Estimated by a model fitted to DFT

ML-estimated r²SCAN+rVV10 predicts that F-43m SiC(110) on Fm-3m Ba2MgWO6(110) has an ideal work of separation of 1.62 J m⁻².
ML-estimated r²SCAN+rVV10 predicts that Hf2Si(101) [I4/mcm] with an Y3Ge5(010) [Fdd2] overlayer has an ideal work of separation of 2.82 J m⁻².
ML-estimated r²SCAN+rVV10 gives YAlO3(001) [Pnma] with a CdF2(110) [Fm-3m] overlayer an ideal work of separation of 1.76 J m⁻².
ML-estimated r²SCAN+rVV10 gives SnSb2Te4(0001) [R-3m] with a LaCu2(0001) [P6/mmm] overlayer (remark: this method failed a lab check: work of separation) an ideal work of separation of 1.75 J m⁻².
ML-estimated r²SCAN+rVV10 gives V3B2(110) [P4/mbm] with a TaB2(0001) [P6/mmm] overlayer an ideal work of separation of 6.34 J m⁻².
ML-estimated r²SCAN+rVV10 predicts that Pnnm CrB4(100) on F-43m InP(110) (remark: this method failed a lab check: work of separation) has an ideal work of separation of 2.43 J m⁻².
ML-estimated r²SCAN+rVV10 predicts that B6P(0001) [R-3m] with a TiS2(0001) [P-3m1] overlayer has an ideal work of separation of 2.19 J m⁻².
ML-estimated r²SCAN+rVV10 predicts that Fm-3m Ag(100) on P6/mmm HfB2(11-20) has an ideal work of separation of 2.73 J m⁻².